ML estimates for possibly hypothetical materials

ML-r²SCAN gives Al3Y in contact with a-HfO2 (remark: a learned potential made the glass) a unrelaxed work of separation of 2.20 J/m².
ML-HSE gives lead tin fluoride (PbSnF6) (space group R-3, #148) an electronic permittivity of 2.44.
ML-r²SCAN predicts that Ag5Cl2F3 (space group C2/m, #12) has a hole mass of 1.71 m_e.
ML-r²SCAN with HSE06 band edges gives a NbNi3 contact to GaN(0001) (remark: this method failed a lab check) an electron barrier of 1.04 eV.